Properties predicted by machine learning for known or invented materials (not calculations)

[ML-r2SCAN with HSE06 band edges] CdSiAsP [I2_12_12_1, No. 24], cadmium-site vacancy (remark: further charges may be stable): transition level ε(+/0) measured from the VBM = 0.18 eV
[ML-HSE06] MgCN2 [P6_3/mmc, No. 194], nitrogen-site sulfur (remark: further charges may be stable): transition level ε(+/0) measured from the VBM = 2.77 eV
[ML-DD-RSH-CAM] LaAs3O9 [Cmcm], As on La's site (remark: further charges may be stable): transition level ε(+/0) measured from the VBM = 1.83 eV
[ML-HSE06] Mg2SbN3 [Cmc2_1, No. 36], antimony-site sulfur (remark: further charges may be stable): transition level ε(+/0) measured from the VBM = 2.22 eV